1. CoNbRu (space group P6$_3$/mmc): ML-DFT (r2SCAN) predicted band gap with spin-orbit coupling 0.00 eV
2. C$_{15}$H$_{13}$BrP$_2$O (space group P2$_1$): ML-hybrid DFT (HSE06) predicted band gap with spin-orbit coupling 4.00 eV
3. Fr$_2$MoPd$_6$Tl (space group Fm-3m): ML-r²SCAN+U predicted band gap with spin-orbit coupling 0.08 eV
4. KAuI2 (space group P63/mmc): ML-HSE06+D3 predicted band gap with spin-orbit coupling 2.93 eV